Surrogate-model predictions

4H-SiC, In_Si-Cr_i pair | ML-predicted HSE06 | association energy for In_Si(-1) + Cr_i(0) → In_Si–Cr_i(-1): 0.27 eV
monoclinic HfO2, single N interstitial in the first coordination shell of the La_Hf substitutional defect | ML-predicted HSE06 (remark: shallow levels aren't counted) | transition level below conduction band (0/-1): 2.85 eV